According to ML-r²SCAN, AgSn2Sr2 (C2/m, no. 12) has a modulus of rigidity (G) of 25.5 GPa.